Learned estimates of DFT results for materials that may not exist (not simulated directly):

[ML-r2SCAN+rVV10] CaHgSiS4 (Ama2): m_h* = 1.06 m_0
[ML-r2SCAN+rVV10] Sr2Mg4SbAs3 (P1): m_h* = 0.59 m_0
[ML-r2SCAN+rVV10] TiO2(CO2) (R-3): m_h* = 4.7 m_0
[ML-r2SCAN] BaPbSeBrF (P4/nmm): m_h* = 0.52 m_0
[ML-r2SCAN] YTmZnNiSe5 (C2/c): m_h* = 0.81 m_0
[ML-r2SCAN+rVV10] PmCl3 (promethium chloride) (P63/mmc): m_h* = 1.36 m_0
[ML-r2SCAN+rVV10, averaged at 300 K] K2RbTl6In3Cl18 (P212121): avg. m_h* = 3.5 m_0
[ML-r2SCAN] Ra3Li3BiP4O16 (Pmn21): m_h* = 7.9 m_0